Cr(100)/La2O2Te(102) contact | ML-r2SCAN+rVV10 with HSE06 band edges (remark: this method failed a lab check) | n-type Schottky barrier height 0.85 eV
Pmmn RuB2(001) on R-3m YOF(0001) | ML-r2SCAN+rVV10 with HSE06 band edges (remark: this method failed a lab check) | n-type Schottky barrier height 2.32 eV
YMg(110)/NaScO2(10-14) contact | ML-r2SCAN+rVV10 with HSE06 band edges (remark: this method failed a lab check) | n-type Schottky barrier height 1.15 eV
CoSn(0001)/cubic HfO2(111) contact | ML-r2SCAN+rVV10 with HSE06 band edges (remark: this method failed a lab check) | n-type Schottky barrier height 1.90 eV
PtCoO2(0001)/tetragonal PbTiO3(100) contact | ML-r2SCAN+rVV10 with HSE06 band edges (remark: this method failed a lab check) | n-type Schottky barrier height 0.73 eV
ScGe2(010)/InPO4(011) contact | ML-r2SCAN+rVV10 with HSE06 band edges (remark: this method failed a lab check) | n-type Schottky barrier height 0.99 eV
P63/mmc RhTe(10-11) on F-43m ZnTe(110) | ML-r2SCAN+rVV10 with HSE06 band edges (remark: this method failed a lab check) | n-type Schottky barrier height 1.28 eV
Cu(110)/YNiBi(110) contact | ML-r2SCAN+rVV10 with HSE06 band edges (remark: this method failed a lab check) | n-type Schottky barrier height 0.20 eV
tetragonal MoO2(101)/Ba2OTe(001) contact | ML-r2SCAN+rVV10 with HSE06 band edges (remark: this method failed a lab check) | n-type Schottky barrier height 0.67 eV
IrO2(110)/MgTiO3(0001) contact | ML-r2SCAN+rVV10 with HSE06 band edges (remark: this method failed a lab check) | n-type Schottky barrier height 2.88 eV
Im-3m W(110) on Cc Cu2GeSe3(010) | ML-r2SCAN+rVV10 with HSE06 band edges (remark: this method failed a lab check) | n-type Schottky barrier height -0.18 eV
TiAl3(112)/Cs2P3(001) contact | ML-r2SCAN+rVV10 with HSE06 band edges (remark: this method failed a lab check) | n-type Schottky barrier height 1.40 eV
Nb2AlC(0001)/Cu2HgSiS4(010) contact | ML-r2SCAN+rVV10 with HSE06 band edges (remark: this method failed a lab check) | n-type Schottky barrier height 0.71 eV
Pt(100)/InSb(100) contact | ML-r2SCAN+rVV10 with HSE06 band edges (remark: this method failed a lab check) | n-type Schottky barrier height 0.05 eV
TaN(10-10) (P-6m2)/Ca2AsI(10-14) contact, lattice match 3 | ML-r2SCAN+rVV10 with HSE06 band edges (remark: this method failed a lab check) | n-type Schottky barrier height 1.78 eV
Rh(100)/TaRuSb(110) contact | ML-r2SCAN+rVV10 with HSE06 band edges (remark: this method failed a lab check) | n-type Schottky barrier height 0.67 eV
Fm-3m ScAs(100) on F-43m AlAs(110) | ML-r2SCAN+rVV10 with HSE06 band edges (remark: this method failed a lab check) | n-type Schottky barrier height 0.92 eV
YSi(001)/BeSiN2(010) contact | ML-r2SCAN+rVV10 with HSE06 band edges (remark: this method failed a lab check) | n-type Schottky barrier height 3.17 eV
NbO(110)/KO(111) contact | ML-r2SCAN+rVV10 with HSE06 band edges (remark: this method failed a lab check) | n-type Schottky barrier height 2.05 eV
InTe(100)/InGaAs2(112) [zincblende (110)] contact | ML-r2SCAN+rVV10 with HSE06 band edges (remark: this method failed a lab check) | n-type Schottky barrier height 0.18 eV
Fm-3m NbN(100) on Pnma BaCu2S2(001) | ML-r2SCAN+rVV10 with HSE06 band edges (remark: this method failed a lab check) | n-type Schottky barrier height 0.98 eV
β-Co(100)/CdO(100) contact | ML-r2SCAN+rVV10 with HSE06 band edges (remark: this method failed a lab check) | n-type Schottky barrier height -1.01 eV
PdCoO2(01-12)/CaNb2O4(100) contact | ML-r2SCAN+rVV10 with HSE06 band edges (remark: this method failed a lab check) | n-type Schottky barrier height 1.88 eV
Mo2N(001)/BaSe3(100) contact | ML-r2SCAN+rVV10 with HSE06 band edges (remark: this method failed a lab check) | n-type Schottky barrier height 1.03 eV